Neural-network predictions for known or invented materials (not simulated directly):

Q: What does ML-r2SCAN+U give for Mo₃NiCa₂SrO₁₃ (I-4, tetragonal)?
A: The second-order elastic constant C11 is 144 GPa.

Task: estimate the ML-r²SCAN result for N₂Pd₃P (R-3m, rhombohedral).
Answer: Re(ε) at 633 nm -0.6